interface between Al(001) and rutile-type MgF₂(110) by ML-r2SCAN+rVV10 (remark: this method failed a lab check) → work of separation 0.4 J/m²
interface between Ni(111) and rock salt-type SrO(110) by ML-r2SCAN+rVV10 (remark: this method failed a lab check) → work of separation 1.5 J/m²
interface between Ru(0001) and N-terminated ε-Fe2N-type Ta₂N(0001) by ML-r2SCAN+rVV10 (remark: this method failed a lab check) → work of separation 3.1 J/m²
interface between Co(0001) and C40-type TaSi₂(112̄1) by ML-r2SCAN+rVV10 (remark: this method failed a lab check) → work of separation 4.2 J/m²
interface between Bi(0001) and Pd-terminated delafossite-type PdCoO₂(0001) by ML-r2SCAN+rVV10 (remark: this method failed a lab check) → work of separation 2.5 J/m²
Mg(0001) on Ni2Si(100) (Co2Si structure) by ML-r2SCAN+rVV10 (remark: this method failed a lab check) → work of separation 2.5 J/m²
interface between Sr(111) and antifluorite-type Li₂O(111) by ML-r2SCAN+rVV10 (remark: this method failed a lab check) → work of separation 0.3 J/m²
interface between TiAl(101) and wolframite-type MgWO₄(010) by ML-r2SCAN+rVV10 (remark: this method failed a lab check) → work of separation 1.2 J/m²
interface between NiAl(110) and ThH2-type Pt₂Si(112) by ML-r2SCAN+rVV10 (remark: this method failed a lab check) → work of separation 3.2 J/m²
interface between Cu₃Au(111) and scheelite-type LiYF₄(112) by ML-r2SCAN+rVV10 (remark: this method failed a lab check) → work of separation 0.4 J/m²
Al(001) on Sr2TiO4(001) (K2NiF4 structure) by ML-r2SCAN+rVV10 (remark: this method failed a lab check) → work of separation 1.2 J/m²
interface between Cu(001) and Zr-terminated orthorhombic perovskite-type CaZrO₃(010) by ML-r2SCAN+rVV10 (remark: this method failed a lab check) → work of separation 1.3 J/m²